Estimated by a model fitted to DFT

* hexagonal LaZn5(0001) with a body-centered cubic Ta(110) overlayer: surrogate r2SCAN+rVV10 work of separation 3.72 J/m²
* tetragonal Ba3SiO5(001) with a fcc Cu(100) overlayer: surrogate r2SCAN+rVV10 (remark: this method failed a lab check: work of separation) work of separation 1 J/m²